Estimates, from a fitted model

# ML-estimated bandgap [electronvolts]; ML-estimated volume per atom [Å³]; ML-estimated melting point T_m [K]
Ba2GeTe2S2 | 1.71 31.7 1355
Si<sub>0.9</sub>Pb<sub>0.1</sub>S<sub>0.92</sub> | 1.54 22.3 1104
Na<sub>4</sub>PdAs<sub>2</sub>Se<sub>8</sub> | 1.50 25.4 750
CsLuHgTe<sub>3</sub> | 1.71 36.2 1198
EuFe<sub>4</sub>Ni<sub>3</sub>O<sub>12</sub> | 1.00 9.95 1648
BaGeSi3O9 [P-6c2] | 6.51 13.05 1719
PbTe<sub>0.5</sub>Se<sub>0.2625</sub>Tm<sub>0.0875</sub>S<sub>0.15</sub> [No. 225] | 0.42 30.5 1139
Cs<sub>3</sub>Dy<sub>0.26</sub>Bi<sub>1.74</sub>Cl<sub>9</sub> | 3.35 33.5 957
GdEr<sub>3</sub>Cd<sub>4</sub>O<sub>10</sub> [No. 8] | 3.62 14.02 1874
Cs<sub>3</sub>Ce<sub>2</sub>P<sub>5</sub>S<sub>18</sub> | 2.66 27.4 1064
TaCsS3 | 1.15 27.7 1264
Cu<sub>2</sub>GeSe<sub>0.99</sub>S<sub>2.01</sub> [No. 44] | 1.40 19.52 1024
SiCo<sub>2</sub>Se<sub>4</sub> | 1.03 19.20 1169
La<sub>3</sub>Zn<sub>3</sub>Ge<sub>2</sub>SbS<sub>14</sub> | 2.56 22.9 1296
Nd2Hf0.98Zr0.02S5 | 1.54 20.9 1915
K3Cu2O4 [Cmcm] | 1.06 16.99 1120
Cs2Ge5O14Zn3 | 4.76 16.16 1379
CdAl4P4S | 2.36 21.2 1978
TiRuO<sub>4</sub> | 0.70 10.54 1699
RbSnAgTe2.85Rh0.15 [P21/m] | 0.75 34.3 841
CaAl<sub>2</sub>Fe<sub>2</sub>O<sub>7</sub> | 2.58 12.42 1796
Lu<sub>2</sub>CuMnO<sub>5.25</sub>Te<sub>0.75</sub> | 1.90 13.24 1655
Y<sub>2</sub>W<sub>2</sub>S<sub>3</sub>O<sub>8</sub> | 2.77 17.12 1288
ZnP<sub>1.8</sub>V<sub>0.2</sub>O<sub>6</sub> | 3.47 11.91 1122
BaMgSeO | 3.61 22.2 1649
Rb2HgSnS4 [Pmn21] | 2.65 29.0 1006
MgFeHO3 | 2.28 9.13 1396
NaBP<sub>2</sub>O<sub>7</sub> | 7.82 11.69 1077
Cd<sub>0.24</sub>Zn<sub>0.76</sub>S<sub>0.5</sub>Se<sub>0.5</sub> | 2.69 22.4 1594
Be3As1.5Sb0.5 | 0.80 14.98 1570
BiSnTe<sub>3</sub> | 0.17 33.2 821
Na0.8Sr0.2PH2O4 | 7.17 10.97 799